Output of a DFT surrogate for materials that may not exist (not first-principles results)

Q: What does ML-r²SCAN give for Ti3Al6Bi2Sb4O24 (space group P21)?
A: The total (electronic + ionic) dielectric constant is 20.

Q: What does ML-r2SCAN+U and PBEsol+U give for Sr5Mo5O13 (space group P4/m)?
A: The total (electronic + ionic) dielectric constant is 23.

Task: estimate the ML-r²SCAN result for InCu2O2 (space group I41/amd).
Answer: total (electronic + ionic) dielectric constant 17

Task: estimate the ML-r2SCAN+U and HSE06 result for FeScTeO6 (space group P-31c).
Answer: total (electronic + ionic) dielectric constant 19

Task: estimate the ML-r²SCAN result for half-Heusler YPtSb.
Answer: total (electronic + ionic) dielectric constant 19

Task: estimate the ML-r²SCAN result for BaSrB2O5 (space group C2).
Answer: total (electronic + ionic) dielectric constant 9

Q: What does ML-r²SCAN give for K3Li12AgO8 (space group P21)?
A: The total (electronic + ionic) dielectric constant is 10.

Task: estimate the ML-r²SCAN result for AgVO3 (space group R3c).
Answer: total (electronic + ionic) dielectric constant 28

Q: What does ML-r²SCAN give for Na3SbS4 (space group P-421c)?
A: The total (electronic + ionic) dielectric constant is 12.

Q: What does ML-r2SCAN and r2SCAN+rVV10 give for SiP2Se6 (space group R3)?
A: The total (electronic + ionic) dielectric constant is 12.

Task: estimate the ML-r²SCAN result for SrBe2Se2 (space group I4/mmm).
Answer: total (electronic + ionic) dielectric constant 16

Q: What does ML-r2SCANh give for Hf2TiZnO7 (space group P-1)?
A: The total (electronic + ionic) dielectric constant is 25.